Values estimated by a neural network:

We ran ML-r²SCAN on ScRh2Cr (Cmcm) and found that its reflectivity at 450 nm is 50.8 %.
We ran ML-r²SCAN on MnSnVSe$_{2}$S$_{2}$ (Cm, no. 8) and found that its elastic stiffness C33 is 89 GPa.
We ran ML-r2SCAN, against HSE06's band edges on a H interstitial defect (H$_{\mathrm{i}}$) in Y$_{2}$O$_{2}$(O$_{2}$) (C2/m, no. 12) and found that its deepest defect transition level, from the nearer of the VBM and CBM is 2.10 eV.
We ran ML-r2SCAN+rVV10 on La$_{5}$Ru$_{2}$Te$_{2}$ (Cmce, no. 64) and found that its lowest-energy plasmon is 11.7 eV.
When La$_{3}$ZnCo$_{2}$Ag$_{8}$Au$_{4}$ (P2$_{1}$/m, no. 11) is calculated with ML-r²SCAN, the DOS at E$_{F}$ is 0.446 per eV per atom.
We ran ML-r2SCAN+SOC on C$_{10}$H$_{11}$ZnClN$_{3}$ (P-1, no. 2) and found that its valence-band linear Rashba/Dresselhaus spin-splitting coefficient is 0.0000 eV Å.
When La$_{2}$Zn$_{2}$Sc (C2/m, no. 12) is calculated with ML-r²SCAN, the interband ε$_{2}$ at 5 eV is 5.31.
When Cs2GeTe4 (C2/m) is calculated with ML-r2SCAN+rVV10 and r2SCAN, the summed IR intensity ΣI_IR is 481 km/mol.
We ran ML-r2SCAN+rVV10 with HSE06 band edges on P63/mmc Zr(10-10) on P-4m2 AlInAs2(001) [zincblende (100)] (remark: this method failed a lab check) and found that its hole injection barrier is 0.78 eV.
When beta-trilithium arsenate is calculated with ML-r²SCAN, the magnitude of the piezoelectric charge constant under hydrostatic pressure is 0.86 pC/N.
We ran ML-r²SCAN on Ba3CaSn2 (Ibam) (at 300 K) and found that its frequency at 90% cumulative lattice thermal conductivity is 94 1/cm.
We ran ML-r²SCAN on Sc$_{2}$SnTe (1 3 2) (Cmcm, no. 63) and found that its isotropic surface stress f (tensile positive) is 1.47 N/m.
When AcAgS$_{2}$ (P2$_{1}$/c, no. 14) (300 K) is calculated with ML-r²SCAN, the heat-carrier mean free path (median) is 22.1 nm.
We ran ML-r2SCAN+rVV10 on the Cr$_{2}$AlC(10-10) [P6$_{3}$/mmc]/IrGe$_{4}$(0001) [P3$_{1}$21] interface and found that its minimum atom–atom distance between film and substrate is 2.24 angstrom.
When CaSc$_{2}$Ag$_{6}$ (P6/mmm, no. 191) is calculated with ML-r²SCAN, the shear sound velocity is 1.78 km s⁻¹.
We ran ML-r2SCAN+rVV10 with HSE06 band edges on a vacant Te site (Va$_{\mathrm{Te}}$) in CdSn$_{3}$Te$_{4}$ (P-43m, no. 215) (under the most favorable growth conditions for the defect) (remark: further charges may be stable) and found that its formation energy at the VBM for charge state +2 is 1.58 eV.
We ran ML-r2SCAN shifted to the HSE06 gap on NdBiGe$_{2}$O$_{7}$ (P2$_{1}$/c, no. 14) and found that its energy at which direct absorption first reaches 1 per micrometre is 4.89 eV.
We ran ML-HSE on the (1 1 0) face of GeO$_{2}$ (germanium oxide) (P2$_{1}$, no. 4) (from the bulk band edges) and found that its EA is 5.11 eV.
We ran ML-r²SCAN on Ti4Co8AgRh3 (C2/m) and found that its absolute value of the spin polarization at E$_{F}$ is 41.2 %.
We ran ML-r²SCAN on HoPd5As (P4/mmm, No. 123) and found that its E$_{coh}$ is 4.71 eV/atom.
When PtRhAs$_{2}$ (Pmn2$_{1}$, no. 31) is calculated with ML-GGA-PBEsol, the tensile modulus is 157 GPa.
We ran ML-r²SCAN on Ni2ZnTe4 (P-1) and found that its interband ε$_{2}$ at 3 eV is 9.7.
We ran ML-r2SCAN+rVV10 on Ba$_{7}$Sn$_{3}$GeBi$_{5}$ (Cm, no. 8) and found that its Debye temperature is 153 K.
When BaCe$_{2}$NpN$_{5}$ (P-1, no. 2) is calculated with ML-r²SCAN, the estimated fundamental gap including spin–orbit effects is 0.40 eV.